Surrogate-model predictions

wurtzite GaN, nearest-neighbour pair of a single P atom replacing N and the Ni_Ga substitutional defect by ML-estimated HSE06 -> binding energy evaluated at mid-gap 0.33 eV
bulk hexagonal BN, Ta_B-V_N complex by ML-predicted HSE06 -> defect-pair binding energy for Ta_B(+2) + v_N(+1) → Ta_B–v_N(+3) 0.31 eV
4H-SiC, complex of substitutional B on the C site and a vanadium interstitial by ML-HSE06 -> pair binding energy (Fermi energy at mid-gap, positive means attraction) 1.69 eV
α-quartz SiO2, Fe interstitial beside N on the O site by estimated HSE06 -> binding energy of the +2 complex 1.21 eV
c-Si, interstitial H next to interstitial Si by surrogate HSE06 -> binding energy (positive if they attract) (Fermi level at the conduction band's bottom) 1.79 eV
baddeleyite (ZrO2), niobium atom occupying a zirconium site paired with tellurium in place of one oxygen atom by ML-estimated HSE06 -> binding energy for Nb_Zr(-1) + Te_O(-1) → Nb_Zr–Te_O(-2) 0.68 eV
fluorite CaF2, substitutional Zr on the Ca site directly beside Mg substituting for Ca by estimated HSE06 -> binding energy at E_F = the conduction band's bottom 0.16 eV
Hf0.5Zr0.5O2 in hafnia's polar orthorhombic form, with Hf and Zr in alternate (001) planes, complex of N on the O sublattice and one F atom in an interstitial position at nearest-neighbour separation by ML-HSE06 -> complex binding energy with E_F at the conduction band's bottom 0.01 eV
monoclinic HfO2, empty O lattice site adjacent to interstitial Li by ML-estimated HSE06 -> Fermi-level-dependent binding energy at the host's own trapped hole's level -0.17 eV
rhombohedral LaAlO3, complex of a Be atom occupying an Al site and a Ni_La substitution by ML-HSE06 -> binding energy (positive if they attract) (Be_Al(-1) + Ni_La(-2) → Be_Al–Ni_La(-3)) -0.08 eV
SiGe, ordered as zinc blende (the real alloy is random), single S atom replacing Si adjacent to a single Li interstitial by ML-HSE06 -> Fermi-level-dependent binding energy at mid-gap 0.29 eV
zinc-blende ZnSe, H atom at an interstitial site beside substitutional As on the Se sublattice by surrogate HSE06 -> binding energy evaluated at the conduction band's bottom -0.12 eV
InGaZnO4 in P2/m, substitutional Cd on the Ga site directly beside the Zn_In substitutional defect, an ordered alloy by surrogate HSE06 -> binding energy in the neutral charge state 0.33 eV
2H-WSe2 in P63/mmc, Zr on W's site next to interstitial F by ML-HSE06 -> complex binding energy, Zr_W(-1) + F_i(-1) → Zr_W–F_i(-2) -0.05 eV
β-Ga2O3, one I atom in place of a host O atom immediately neighbouring a single Ca atom replacing Ga by estimated HSE06 -> E_B (neutral) 3.98 eV
bulk 2H-WS2, Mo occupying one W site paired with the C interstitial at nearest-neighbour distance by ML-predicted HSE06 -> energy gain upon Mo_W(0) + C_i(0) → Mo_W–C_i(0) 0.29 eV
wurtzite ZnO, nearest-neighbour pair of the Se_O substitutional defect and the Li-on-Zn substitution by ML-HSE06 -> binding energy of the neutral pair 1.23 eV
Si2N2O in Cmc21, substitutional Ga on the Si site adjacent to a vacancy on the N sublattice by ML-estimated HSE06 -> binding energy (positive if they attract) (Fermi level at the valence band's top) 2.19 eV
rutile SnO2 in P42/mnm, K on Sn's site next to interstitial Co by ML-estimated HSE06 -> binding energy when E_F lies at the valence band's top 0.78 eV
MgO in Fm-3m, complex of a single Co interstitial and a single C interstitial at nearest-neighbour separation by estimated HSE06 -> binding energy associated with C_i(-2) + Co_i(+1) → C_i–Co_i(-1) 2.16 eV
zinc-blende GaP, Cu on Ga's site next to Mg on Ga's site by estimated HSE06 -> association energy for Cu_Ga(0) + Mg_Ga(-1) → Cu_Ga–Mg_Ga(-1) 0.13 eV
c-In2O3, defect pair of an oxygen interstitial and a vanadium interstitial by estimated HSE06 -> E_bind (positive = bound) for neutral defects 2.57 eV
zinc-blende CdTe in F-43m, nearest-neighbor pair of tin at a cadmium site and substitutional phosphorus on the tellurium sublattice by ML-HSE06 -> charge-conserving binding energy for P_Te(-1) + Sn_Cd(+2) → P_Te–Sn_Cd(+1) 0.96 eV
hexagonal La2O3, F on O's site next to W on La's site by ML-estimated HSE06 -> defect-pair binding energy for F_O(+1) + W_La(-2) → F_O–W_La(-1) 0.53 eV
CuAu-I ordered InGaAs2, nearest-neighbour pair of substitutional Na on the In site and one K atom in place of a host In atom, an ordered alloy by ML-HSE06 -> binding energy (positive if they attract) (between neutral defects) 0.7 eV
hexagonal GeO2, Cl atom occupying an O site next to Y substituting for Ge by surrogate HSE06 -> binding energy at E_F = the conduction band's bottom 1.04 eV
α-Al2O3 in R-3c, La on the Al sublattice directly beside K occupying one Al site by estimated HSE06 -> binding energy (positive if they attract) (K_Al(0) + La_Al(0) → K_Al–La_Al(0)) 0.97 eV
tetragonal SrTiO3, nearest-neighbour configuration of the As-on-Sr substitution and As substituting for Sr by ML-HSE06 -> binding energy, neutral complex from neutral partners 0.79 eV
wurtzite AlN, one Sb atom in place of a host Al atom adjacent to a single Al vacancy by ML-predicted HSE06 -> binding energy (positive if they attract) (Sb_Al(+2) + v_Al(-3) → Sb_Al–v_Al(-1)) 3.47 eV
cubic BAs in F-43m, As on B's site next to La on B's site by ML-estimated HSE06 -> charge-neutral pair binding energy 0.08 eV
hafnon, HfSiO4, Mo atom occupying a Hf site beside a K atom occupying a Si site by estimated HSE06 -> charge-neutral pair binding energy 4.11 eV
zinc-blende GaSb, P on Ga's site next to a vacancy of Sb by surrogate HSE06 -> defect-pair binding energy for P_Ga(0) + v_Sb(0) → P_Ga–v_Sb(0) 1.26 eV